Predictions of a model fitted to DFT for materials that may not exist (not calculations).

AlAsSb (Sb fraction 0.125)/Al0.1875Ga0.8125As0.875P0.125 heterojunction on AlAs0.875Sb0.125(110) | ML-HSE06+SOC | predicted band gap E_g of Al0.1875Ga0.8125As0.875P0.125 1.34 eV
InAs0.5P0.5/In0.25Al0.75As on InP(110) | ML-HSE06+SOC | predicted band gap E_g of In0.25Al0.75As 1.73 eV
CdZnO (Cd fraction 0.125)/AlGaN (Al fraction 0.375) heterojunction on AlN(0001) | ML-HSE06+SOC | predicted band gap E_g of Al0.375Ga0.625N 3.70 eV
In0.6875Ga0.3125As0.5625P0.4375/GaAs0.5Sb0.5 on GaAs(001) | ML-HSE06+SOC | predicted band gap E_g of GaAs0.5Sb0.5 0.85 eV
InGaP (In fraction 0.8125)/MgSTe (Te fraction 0.25) heterojunction on MgS(001) | ML-HSE06+SOC | predicted band gap E_g of MgS0.75Te0.25 2.76 eV
SiGe (Ge fraction 0.9375)/Al0.5Ga0.5As0.875P0.125 heterojunction on Si(110) | ML-HSE06+SOC | predicted band gap E_g of Al0.5Ga0.5As0.875P0.125 1.22 eV
In0.5625Ga0.4375As/CdS on In0.375Al0.625As(110) | ML-HSE06+SOC | predicted band gap E_g of CdS 2.07 eV
GaSb/In0.625Al0.375As0.5Sb0.5 heterojunction on In0.9375Al0.0625As(001) | ML-HSE06+SOC | predicted band gap E_g of In0.625Al0.375As0.5Sb0.5 0.80 eV
AlGaP (Al fraction 0.5)/InAlAs (In fraction 0.8125) heterojunction on InP(001) | ML-HSE06+SOC | predicted band gap E_g of In0.8125Al0.1875As 0.74 eV
In0.375Al0.375Ga0.25As0.6875P0.3125/AlAsSb (Sb fraction 0.875) heterojunction on In0.25Ga0.75As(001) | ML-HSE06+SOC | predicted band gap E_g of AlAs0.125Sb0.875 0.95 eV
GaAsSb (Sb fraction 0.4375)/ZnCdSe (Zn fraction 0.8125) heterojunction on InP(001) | ML-HSE06+SOC | predicted band gap E_g of Zn0.8125Cd0.1875Se 1.86 eV
InAs0.625P0.375/InAs0.8125P0.1875 on GaAs(001) | ML-HSE06+SOC | predicted band gap E_g of InAs0.8125P0.1875 0.552 eV